Machine-learning estimates, not calculations

ML-predicted r²SCAN+rVV10 run on GaAs(100) covered by Cr5B3(101) (remark: this method failed a lab check: work of separation) finished: work of separation W_sep = 3.36 J m⁻²